Machine-learning estimates, not calculations

* monoclinic HfO2, extra, interstitial copper atom next to an extra, interstitial hydrogen atom: ML-predicted HSE06 binding energy of the complex formed via Cu_i(+2) + H_i(+1) → Cu_i–H_i(+3) -0.32 eV